Surrogate-model predictions

With ML-DFT (r2SCAN), we obtain for diffusion of interstitial tellurium in monoclinic hafnium(IV) oxide (neutral) a migration barrier of 1.99 eV.
With ML-hybrid DFT (HSE06), we obtain for a complex of niobium substituting for carbon and hydrogen at an interstitial site (Nb_C–H_i) in 4H-carborundum a binding energy of the complex (positive = bound) for Fermi energy at the conduction band edge of 0.76 eV.
Calculations on diffusion of interstitial platinum in tetragonal zirconium(IV) oxide (+2 charge state) with ML-estimated hybrid DFT (HSE06) yield a migration barrier of 2.29 eV.
Calculations on a complex of fluorine substituting for oxygen and tungsten substituting for gallium (F_O–W_Ga) in monoclinic gallium sesquioxide with estimated hybrid DFT (HSE06) yield a binding energy of the complex (positive = bound) for neutral defects of 0.08 eV.
With estimated hybrid DFT (HSE06), we obtain for a complex of chromium at an interstitial site and nitrogen at an interstitial site (Cr_i–N_i) in diamond cubic elemental silicon (Fd-3m) (remark: shallow levels aren't counted) an E(+1/0) - E_VBM of 0.42 eV.